Output of a DFT surrogate for possibly hypothetical materials (not calculations):

HfLiCsF6 [P-31c, #163] by ML-r2SCAN => hole mass 20.9 m_e
In4MnCdS8 [P-4, #81] by ML-r2SCAN+rVV10 => mean electron mass 0.264 electron masses
GaN covered by a-Ti0.6In0.4O1.8 by ML-r2SCAN with hybrid band edges (remark: a learned potential made the glass; this method failed a lab check) => electron barrier 0.39 eV
stack with a mixed oxide of germanium (75%) and vanadium (25%) between amorphous SiO2 and amorphous HfO2 by ML-r2SCAN (remark: a learned potential made the glass; this method failed a lab check; the HfO2 is largely crystalline) => threshold shift -0.131 V